La6CoSn2 (Amm2), (100) surface | ML-r²SCAN | surface energy: 0.75 J/m2
Ni$_{2}$Ge/CdZnTe$_{2}$(110) | ML-r²SCAN with HSE06 band edges (remark: this method failed a lab check) | electron barrier: 0.56 eV
amorphous Cu57Si22P21 oxide | ML-r²SCAN (remark: a learned potential made the glass) | static dielectric constant: 7.8
Ga$_{8}$C$_{3}$N$_{4}$ (R$\bar{3}$m, #166) | ML-r²SCAN (remark: without LO-TO splitting) | highest zone-center phonon: 816 cm-1
fcc Ag, isolated Pd impurity | ML-r²SCAN | heat of solution from its element: -0.22 eV
HfScO$_{2}$ (R$\bar{3}$m, #166) | ML-r²SCAN (remark: without LO-TO splitting) | highest zone-center phonon: 526 cm-1
Ti$_{3}$TeICl$_{6}$ (P3m1, #156) | ML-r²SCAN+rVV10 | predicted band gap: 0.46 eV
cubic Mo(110) on a cubic InP(110) substrate | ML-r²SCAN+rVV10 (remark: this method failed a lab check) | work of separation: 2.80 J/m²
NiGaSi (Pnma, #62), (101) surface | ML-r²SCAN | work function: 4.64 eV
Co(10$\bar{1}$0)/ML Bi$_{2}$Te$_{3}$ contact | ML-r²SCAN+rVV10 with HSE06 band edges (remark: this method failed a lab check) | electron barrier: -0.70 eV
NiMoO4·H2O (C2/c), at 300 K | ML-r²SCAN+U | isotopically pure lattice thermal conductivity: 3.8 W/(m K)
CaC2 (C2/c), (11-1) surface, from the bulk band edges | ML-r²SCAN | ionization potential: 5.04 eV